ML-DFT (r2SCAN) gives Cs4PbU3O12 (Im-3m) a high-frequency edge of the phonon DOS of 773 cm^-1.